Within ML-r²SCAN with HSE06 band edges, Pd5B2 on AlGaN2(10-10) (remark: this method failed a lab check) is found to have an electron barrier of 1.85 eV.
Within ML-r²SCAN with HSE06 band edges, Au3Zn on c-BN(001) (remark: this method failed a lab check) is found to have an electron barrier of 3.23 eV.
a Ca/ZnO(0001) Schottky contact was studied in ML-r²SCAN with HSE06 band edges (remark: this method failed a lab check), where its electron barrier equals -0.03 eV.
a VPt/BeTe(110) Schottky contact was studied in ML-r²SCAN with HSE06 band edges (remark: this method failed a lab check), where its electron barrier equals 1.79 eV.
MoIr3 on AlAs(110) was studied in ML-r²SCAN with HSE06 band edges (remark: this method failed a lab check), where its electron barrier equals 0.73 eV.
Within ML-r²SCAN with HSE06 band edges, a Pd₅B₂/InAlAs₂(001) Schottky contact (remark: this method failed a lab check) is found to have an electron barrier of 0.67 eV.
Within ML-r²SCAN with HSE06 band edges, ScNiGa2 on Cd2SeTe(110) (remark: this method failed a lab check) is found to have an electron barrier of -0.33 eV.
a MoPt₂Si₃/diamond(100) Schottky contact was studied in ML-r²SCAN with HSE06 band edges (remark: this method failed a lab check), where its electron barrier equals 4.62 eV.
Within ML-r²SCAN with HSE06 band edges, ScAl3 on H-terminated diamond(001) (remark: this method failed a lab check) is found to have an electron barrier of 4.77 eV.
Within ML-r²SCAN with HSE06 band edges, a MoB/ZnO(0001) Schottky contact (remark: this method failed a lab check) is found to have an electron barrier of -0.31 eV.
Within ML-r²SCAN with HSE06 band edges, a CuS₂/3C-SiC(100) Schottky contact (remark: this method failed a lab check) is found to have an electron barrier of -0.05 eV.
a LaCu₂/In₂AsP(001) Schottky contact was studied in ML-r²SCAN with HSE06 band edges (remark: this method failed a lab check), where its electron barrier equals -0.37 eV.
Within ML-r²SCAN with HSE06 band edges, Y on 4H-SiC(0001) (remark: this method failed a lab check) is found to have an electron barrier of 1.11 eV.
Within ML-r²SCAN with HSE06 band edges, a TaPt₃/O-terminated diamond(111) Schottky contact (remark: this method failed a lab check) is found to have an electron barrier of 3.50 eV.
a TiH₂/GaN(101̄0) Schottky contact was studied in ML-r²SCAN with HSE06 band edges (remark: this method failed a lab check), where its electron barrier equals 0.60 eV.
Within ML-r²SCAN with HSE06 band edges, a LaPd₅/c-BN(001) Schottky contact (remark: this method failed a lab check) is found to have an electron barrier of 3.97 eV.
a Ti₅Ge₃/CdZnTe₂(001) Schottky contact was studied in ML-r²SCAN with HSE06 band edges (remark: this method failed a lab check), where its electron barrier equals 0.77 eV.
a Ta₃Sn/AlAs(110) Schottky contact was studied in ML-r²SCAN with HSE06 band edges (remark: this method failed a lab check), where its electron barrier equals 0.79 eV.
a LaGa₂/Ge(100) Schottky contact was studied in ML-r²SCAN with HSE06 band edges (remark: this method failed a lab check), where its electron barrier equals 0.29 eV.
VNi2Ga on Cd2SeTe(001) was studied in ML-r²SCAN with HSE06 band edges (remark: this method failed a lab check), where its electron barrier equals -0.05 eV.
Within ML-r²SCAN with HSE06 band edges, a PtSn₂/F-terminated diamond(110) Schottky contact (remark: this method failed a lab check) is found to have an electron barrier of 0.79 eV.
Within ML-r²SCAN with HSE06 band edges, an AuGa₂/Ge(111) Schottky contact (remark: this method failed a lab check) is found to have an electron barrier of 0.69 eV.
a VPt₂/InGaP₂(110) Schottky contact was studied in ML-r²SCAN with HSE06 band edges (remark: this method failed a lab check), where its electron barrier equals 0.85 eV.
Within ML-r²SCAN with HSE06 band edges, a NbIr₃/diamond(111) Schottky contact (remark: this method failed a lab check) is found to have an electron barrier of 4.32 eV.